ML estimates for real and hypothetical materials (not first-principles results):

compound, space group, system, functional, remark, result
SrNiIr, Imma, -, ML-r2SCAN+rVV10, -, bulk modulus K 127 GPa
triclinic Sr4TiN4, "P-1, #2", -, ML-HSE06, -, predicted energy gap 2.01 eV
rhombohedral Na2GaMoO4, "R-3m, #166", -, ML-r2SCAN+U, -, hole effective mass 4.5 m0
V4As3 in contact with diamond (110), -, -, ML-r2SCAN with HSE06 band edges, this method failed a lab check, n-SBH 4.21 eV
cubic Th3TlC, "Pm-3m, #221", "neutral Tl vacancy, Tl-rich conditions", ML-r2SCAN, -, E_f 2.97 eV
tetragonal RhPtIn4, "P4/mmm, #123", -, ML-r2SCAN, -, bulk resistivity at room temperature 7.9 μΩ·cm
K2MgH4 (001)/BaHBr (001) interface, -, -, ML-r2SCAN+rVV10 with HSE06 band edges, -, valence band lineup (film measured from the substrate) 1.89 eV
LiSm2YTe5, Cmc21, -, ML-r2SCAN, -, ion-clamped dielectric constant 9.4